Machine-learning estimates, not calculations

V-ended SrVO3(001)/Rh(001) interface | estimated r2SCAN+rVV10 (remark: this method has passed no lab check, and failed one on pairs that react) | interface separation energy: 2.2 J m⁻²
film of ThSe(100) on AuSn4(110) | estimated r2SCAN+rVV10 | work of separation per unit area: 1.7 J m⁻²
Pnnm In4Te3(010) on I-42d AgInTe2(110) | estimated r2SCAN+rVV10 | work of separation per unit area: 0.3 J m⁻²
P6/mmm VB2(10-12) on Fm-3m LaP(100) | estimated r2SCAN+rVV10 (remark: this method failed a lab check: work of separation) | work of separation per unit area: 2.5 J m⁻²
polar orthorhombic hafnia-structured HfO2(100)/TiAl(101) interface | estimated r2SCAN+rVV10 (remark: this method failed a lab check: a work of adhesion's change between two substrates) | interface separation energy: 1.9 J m⁻²
I4/mmm SnF4(001) on F-43m TiNiSn(110) | estimated r2SCAN+rVV10 | work of separation per unit area: 1.2 J m⁻²
film of SrZn2P2(0001) on cubic BN(110) | estimated r2SCAN+rVV10 | work of separation per unit area: 0.8 J m⁻²
Fddd TiSi2(111) on Fm-3m SnTe(111) | estimated r2SCAN+rVV10 (remark: this method failed a lab check: work of separation) | work of separation per unit area: 0.8 J m⁻²
film of Pm(0001) on TaB2(0001) | estimated r2SCAN+rVV10 | work of separation per unit area: 3.8 J m⁻²
B-ended Ta2B(001)/Ca(111) interface | estimated r2SCAN+rVV10 (remark: this method has passed no lab check, and failed one on pairs that react) | interface separation energy: 2.5 J m⁻²
F-43m CdSe(110) on P63/mmc K3Bi(0001) | estimated r2SCAN+rVV10 | work of separation per unit area: 0.6 J m⁻²
Im-3m Fe(110) on Fddd Sc2S3(001) | estimated r2SCAN+rVV10 (remark: this method failed a lab check: work of separation) | work of separation per unit area: 1.6 J m⁻²
Pm-3m FeNi3(110) on Pm-3n Mo3Ge(110) | estimated r2SCAN+rVV10 | work of separation per unit area: 4.8 J m⁻²
film of Hf(10-11) on CsCl(110) | estimated r2SCAN+rVV10 (remark: this method failed a lab check: work of separation) | work of separation per unit area: 0.8 J m⁻²
film of YMg(100) on AgI(110) | estimated r2SCAN+rVV10 (remark: this method failed a lab check: work of separation) | work of separation per unit area: 1.8 J m⁻²
Pm-3m HoMg(100) on P4/mbm RbAlF4(100) | estimated r2SCAN+rVV10 (remark: this method failed a lab check: work of separation) | work of separation per unit area: 1 J m⁻²
film of NbC(100) on Bi2O2Se(103) | estimated r2SCAN+rVV10 (remark: this method failed a lab check: work of separation) | work of separation per unit area: 1.1 J m⁻²
film of ErAs(100) on HfC(100) | estimated r2SCAN+rVV10 | work of separation per unit area: 1.2 J m⁻²
RuAl(110) on ZrO2(001) (baddeleyite structure) | estimated r2SCAN+rVV10 (remark: this method failed a lab check: a work of adhesion's change between two substrates) | interface separation energy: 1.8 J m⁻²
film of RuAl(111) on Zr2Si(211) | estimated r2SCAN+rVV10 | work of separation per unit area: 5.1 J m⁻²
film of Ir3Si(101) on LuPd(110) | estimated r2SCAN+rVV10 | work of separation per unit area: 4.1 J m⁻²
film of RuO2(110) on Na2Te(111) | estimated r2SCAN+rVV10 (remark: this method failed a lab check: work of separation) | work of separation per unit area: 0.6 J m⁻²
P63/mmc Ti(10-11) on P4/mmm TiAl(101) | estimated r2SCAN+rVV10 | work of separation per unit area: 3.8 J m⁻²
film of FeNi(001) on IrO2(110) | estimated r2SCAN+rVV10 | work of separation per unit area: 4.3 J m⁻²